According to ML-r²SCAN, cubic LiLa₂Ge₃PtAu₃ (space group Fm-3m) has a bulk modulus of 97 GPa.
According to ML-GW (G0W0@r2SCAN), tetragonal Ra₂SeCl₂ (space group I4/mmm) has a predicted band gap of 4.76 eV.
According to ML-r²SCAN, orthorhombic SnPd₂Sb (1 1 1) (space group Pnc2) has a surface energy of 0.91 J/m2.
At the ML-r²SCAN level, cubic LaB₃H₁₂ (space group Fm-3c) shows a mean electron mass of 4.8 m_e.
At the ML-r²SCAN level, orthorhombic MgCaO₂ (space group Cmc2₁) shows a static permittivity of 9.8.
According to ML-r2SCAN+rVV10, Si18H17IO3 (space group P21) has a mean electron mass of 2.16 m_e.
According to ML-HSE, C20H12F4Br2O2 (space group P-1) has a predicted band gap of 3.48 eV.
According to ML-r2SCAN+U, Lu2VS5 (space group P212121) has an energy of formation of -1.76 eV/atom.
At the ML-r2SCAN+rVV10 with HSE06 band edges level, a Zn(0001) contact to single-layer Sb₂Te₃ (remark: this method failed a lab check) shows an electron barrier of -0.18 eV.
According to ML-GW (G0W0@r2SCAN), tetragonal LuLiGeS₄ (space group I-4) has a predicted band gap of 4.12 eV.
At the ML-r2SCAN+rVV10 level, a Pnma PtSi(011)/I4/mmm La₂O₂Te(101) junction (remark: this method failed a lab check) shows a work of separation of 1.19 J/m².
According to ML-r²SCAN, trigonal Ti₅In₃Sr₂N₁₀ (0001) (space group P3m1) has a surface energy of 0.70 J/m2.
According to ML-r²SCAN, largely disordered TiZn/a-HfO₂ (remark: a learned potential made the glass; this method failed a lab check) has an effective work function of 3.71 eV.
At the ML-r2SCAN+rVV10 level, a Fd-3m LiGa(111)/P6₃/mmc WB₂(0001) junction (remark: this method failed a lab check) shows a work of separation of 2.67 J/m².
According to ML-HSE, a La_Sr center in orthorhombic ZnSrOTe (space group Pnma) (remark: further charges may be stable) has a transition level above valence band (+1/0) of 2.80 eV.
According to ML-r2SCAN, without spin-orbit coupling, over all directions, tetragonal GaHg₂CuS₄ (space group I-4) has a mean electron mass of 0.078 m_e.
According to ML-r²SCAN, Ti2Rh2Zn3 (space group C2/m) has an energy of formation of -0.52 eV/atom.
According to ML-r2SCAN+rVV10, orthorhombic BBiSe₃ (0 0 1) (space group Pnma) (from the bulk band edges) has an ionization energy of 5.58 eV.
At the ML-r²SCAN level, the Bi/c-BN(110) interface shows an interface energy of 3.42 J/m².
At the ML-r2SCAN+rVV10 level, rhombohedral CrCo₃Mg₂S₈ (10-17) (space group R-3m) shows an ionization energy of 5.28 eV.
At the ML-r2SCAN+rVV10 level, monoclinic C₆H₁₂MnN₈O₂ (space group C2/c) shows a predicted band gap of 2.20 eV.
At the ML-r²SCAN level, amorphous La–Y–O (35.6 at.% La, 4.4 at.% Y and 60 at.% O) (remark: a learned potential made the glass) shows a static dielectric constant of 25.6.
At the ML-r2SCAN+rVV10 level, rock salt-structured NbN(001) with a Nb(110) overlayer (remark: this method failed a lab check) shows a work of separation of 3.21 J/m².
At the ML-r²SCAN level, monoclinic Al₂Ti₅ (4 2 -1) (space group C2/c) shows a work function of 4.05 eV.